Approximate values from a learned model for real and hypothetical materials:

We ran ML-r2SCAN+rVV10 shifted to the HSE06 gap on C8H8Cu2F4 (P21/c, #14) and found that its optical birefringence (λ → ∞) is 0.180.